# Properties predicted by machine learning for known or invented materials (not simulated directly)

With ML-r2SCAN, we obtain for a HfSn/AlGaSb2(001) Schottky contact an interface energy E_int of 0.52 J/m^2.